Surrogate-model predictions for materials that may not exist

formula, space group, case, method, ionization energy [eV]
Na4Rh3IrS8, P212121, "(110) slab, from the bulk band edges", ML-DFT-r2SCAN, 4.7